Approximate values: calculated results with some random noise added.

The predicted electron barrier from the lower sheet into the upper for a bilayer with calcium iodide on top of tin disulfide, using approximate r2SCAN+rVV10 with HSE06 band edges, is about 2.34 eV.
In the case of Ni migration by the interstitial mechanism in Ge (Fd-3m, diamond-cubic, charge 0), the migration barrier (in all three dimensions) from approximate r²SCAN is 0.25 eV.
For a pair made of a Be monovacancy and a F dopant on an O site in wurtzite BeO (P63mc), the binding energy (positive if they attract) (between neutral defects) expected from approximate HSE is 8.18 eV.
Based on approximate r²SCAN, the energy relative to the main interface site (as an interstitial, in the interior of Si) for H as an interstitial at the interface of Ge on Si(001) (1.69×10¹⁴ per cm²) is estimated at -0.05 eV.
Question: For a pair made of a Si antisite on the Hf site and a F dopant on an O site in HfSiO4 (I41/amd), what is the lowest energy found relative to the nearest pair (charge +1, 4.53 Å apart) in approximate r²SCAN? Answer: 0.65 eV.
For the iridium(111)/yttrium monosilicide (111) interface (remark: this method failed its lab check), the approximate r2SCAN+rVV10 work of separation is 4.1 J/m².
The segregation energy (from the interior of Si0.5Ge0.5) for interstitial Li at the Si0.5Ge0.5/Ge(001) interface (1.55×10¹⁴ cm⁻²) (remark: the alloy is an ordered stand-in), according to approximate r²SCAN, is 0.08 eV.
Approximate HSE predicts the binding energy (positive if they attract) (between neutral defects) for a pair made of a Mg dopant on a Ga site and a Cu dopant on a Ga site in zinc-blende GaAs to be -0.31 eV.
Within the approximate r²SCAN approximation, the top of the highest hop in which the guest moves for Au-vacancy-assisted migration of Au-site In in Au (Fm-3m, fcc) takes the value 0.17 eV.
For reference, the approximate HSE binding energy (positive if they attract) (between neutral defects) for Ga on Al's site next to Ga on Al's site in wurtzite AlN (P63mc) is about -0.1 eV.
In approximate r2SCAN+rVV10 with HSE06 band edges, the electron barrier from the lower sheet into the upper associated with a bilayer with CH on top of tungsten disulfide is about 2.51 eV.
The approximate PBE0 result for the binding energy (positive if they attract) (Sc_Hf(-1) + Cu_i(+3) → Sc_Hf–Cu_i(+2)) of Sc on Hf's site next to interstitial Cu in monoclinic HfO2 (P21/c) is about 1.5 eV.
In the case of a pair made of a F interstitial defect and a P dopant on a C site in 4H-SiC, the binding energy (positive if they attract) (between neutral defects) from approximate HSE is about 3.5 eV.
Going by approximate r²SCAN, the migration barrier (along [1 0 0]) for Ga_i migration in HfZrO4 (Pc, ordered ferroelectric, q=+1) should be 2.01 eV.
Going by approximate r2SCAN+rVV10 with HSE06 band edges, the conduction offset (film less substrate) for trigonal silica(10-10) deposited on Sr3BiN(110) should be about 2.9 eV.
In approximate HSE, the migration barrier (in all three dimensions) associated with S-vacancy-assisted migration of S-site N in ZnS (F-43m, zinc-blende, q=+1) is about 2.88 eV.
The hole barrier from the first layer into the second that approximate HSE06 with spin–orbit coupling assigns to Si0.28125Ge0.71875/Ge on Si0.25Ge0.75(001) is about -0.13 eV.
Here the transition level above valence band (+2/0) for Ge on Al's site next to Si on Al's site in wurtzite AlN (P63mc) is given by approximate HSE as 3.8 eV.
